Approximate values: calculated results with some random noise added.

Next is B_Si in the film at the a-Hf₀.₅₀Si₀.₅₀/Si interface (sample 3, site 1, neighbors: 3 Hf, 2 Si), where approximate HSE06 + SOC puts the ΔSBH for electrons at about 0.00 eV.
Q: What is the approximate HSE06 (Ansatz, unrelaxed, k points: 2, spin: True, spin orbit: False) ΔSBH for electrons for Sb-doped a-Ti₀.₅₀Si₀.₅₀/Si contact sample 11 (dopant on Si site 4, layer 2, coordination: 3 Ti + 2 Si)? A: about -0.19 eV.
The approximate HSE06 + SOC ΔSBH for electrons for Se substituting for Si in the film (site 8, 5 Ti and 3 Si neighbors) of the amorphous Ti₀.₅₀Si₀.₅₀/Si contact (wide sample 9) is about 0.0 eV.
For S for Si in the film (site 5, with 8 Ti and 1 Si as neighbours) at a contact of amorphous Ti0.50Si0.50 on Si, sample 3, the ΔSBH for electrons at the approximate r²SCAN (Ansatz, on VASP's structure) level of theory is 0.22 eV.
The approximate r²SCAN (VASP, relaxed) functional places the ΔSBH for electrons for B for Si in plane 5 (site 1, with 4 Si as neighbours) at a contact of amorphous Ti0.50Si0.50 on Si, sample 10 at about 1.3 eV.
Entry for B for Si in plane 3 (site 4, with 4 Si as neighbours) at a contact of amorphous Ti0.50Si0.50 on Si, sample 14: approximate r²SCAN (VASP, unrelaxed, cells: 4, k points: 2) ΔSBH for electrons = 0.4 eV.
